- Cr (110) deposited on Ta2B (101) (CuAl2 structure): ML-r²SCAN+rVV10 (remark: this method failed a lab check) work of separation 4.4 J/m²
- Rh (001) deposited on WO3 (−101) (monoclinic tungsten trioxide structure): ML-r²SCAN+rVV10 with HSE06 band edges electron barrier 0.1 eV